Surrogate-model predictions

ML-HSE run on diamond-cubic carbon, diffusion of C-site F via C vacancies, q=-1 finished: migration barrier = 5.44 eV
ML-predicted r²SCAN run on bixbyite scandia, Ge diffusing interstitially, q=+4 finished: migration barrier = 1.99 eV
surrogate HSE run on wurtzite ZnO (space group P63mc), Zr on Zn's site next to interstitial vanadium (V, which isn't a vacancy) finished: binding energy Eb (isolated defects minus complex) for neutral pair from neutral constituents = -0.33 eV
surrogate r²SCAN run on rhombohedral lithium tantalate, Si diffusing interstitially, q=+4 finished: migration barrier = 2.51 eV
estimated HSE run on zinc-blende indium(III) phosphide (space group F4̄3m), Cu–Nb complex (Cu_{In}–Nb_{In}) finished: binding energy Eb (isolated defects minus complex) for (Cu_{In}-Nb_{In})⁺ from Cu_{In}⁻ + Nb_{In}²⁺ = 0.72 eV
surrogate HSE run on wurtzite aluminum nitride, Zr–Na complex (Zr_{Al}–Naᵢ) finished: binding energy Eb (isolated defects minus complex) for neutral pair from neutral constituents = 1.52 eV
ML-estimated HSE run on copper(I) oxide (space group Pn3̄m), Ga–Si complex (Ga_{Cu}–Si_{O}) (remark: shallow levels aren't counted) finished: E(2+/+) - E_VBM = 0.68 eV
estimated HSE run on ZrSiO4 (space group I41/amd), Al on Si's site next to Ta on Si's site finished: binding energy Eb (isolated defects minus complex) for Fermi level in the middle of the gap = 0.36 eV